Estimates for ideal, clean interfaces

hexagonal BN (0001) on top of Li3As (10-10) by ML-estimated r2SCAN+rVV10 -> work of separation 0.3 J/m²
HfIr3 (110) on top of Ta3B2 (100) by ML-estimated r2SCAN+rVV10 -> work of separation 6.5 J/m²
Ir3Si (001) on top of Re (0001) by ML-estimated r2SCAN+rVV10 -> work of separation 5.8 J/m²
IrSi (010) on top of Er (10-10) by ML-estimated r2SCAN+rVV10 -> work of separation 4 J/m²
Sc3InN (110) on top of Na (110) by ML-estimated r2SCAN+rVV10 -> work of separation 0.9 J/m²
LaPt2 (110) on top of RuAs2 (010) by ML-estimated r2SCAN+rVV10 (remark: this method failed a lab check: work of separation) -> work of separation 2.3 J/m²
tetragonal BaTiO3 (110) on top of Rb2PtCl6 (110) by ML-estimated r2SCAN+rVV10 -> work of separation 0.3 J/m²
Cs (100) on top of Ir (100) by ML-estimated r2SCAN+rVV10 -> work of separation 1.7 J/m²